| formula | space group | case | method | remark | result |
|---|---|---|---|---|---|
| Sb on AlGaN2(000-1) | - | - | ML-r2SCAN with HSE06 band edges | this method failed a lab check | Schottky barrier Φn 2.0 eV |
| monolayer MoS2 on Pt(110) | - | - | ML-r2SCAN+rVV10 | - | rigid work of separation 1.7 J/m^2 |
| Fr3Fe2Cl8 | C2/m | - | ML-HSE | - | estimated Eg 0.0 eV |
| Ca2B2S6 | P21/c | at 300 K | ML-r²SCAN | - | lattice thermal conductivity without isotope scattering 1.5 W/(m K) |
| trirutile LiFe2F6 | P42/mnm | - | ML-r²SCAN | - | average linear thermal expansion coefficient at room temperature 18 10⁻⁶/K |
| SiS2 (silicon disulfide) | P21/c | Cl incorporated on the S sublattice | ML-r2SCAN with HSE06 band edges | further charges may be stable | transition level ε(1+/0) measured from the VBM 2.5 eV |
| I4/mmm ZrH2(101) on Pbca ZnSb(100) | - | - | ML-r2SCAN+rVV10 | this method failed a lab check | work per unit area to separate the interface into two free surfaces 1.2 J/m^2 |
| Bi6WO12 | R-3 | Zr incorporated on the Bi sublattice | ML-HSE | further charges may be stable | transition level ε(1+/0) measured from the VBM 2.9 eV |
| MgNi6Sn | P-6m2 | - | ML-r²SCAN | - | estimated Eg 0.0 eV |
| monolayer SnS2 on HfSiS | - | - | ML-r2SCAN+rVV10 | - | rigid work of separation 0.2 J/m^2 |
| KV(HPO3)2 | Cmc21 | neutral vacant O site, O-rich | ML-r2SCAN+U | - | defect formation energy 4.7 eV |
| TlBi on amorphous SiO2 | - | - | ML-r²SCAN | a learned potential made the glass; this method failed a lab check | effective work function 3.8 eV |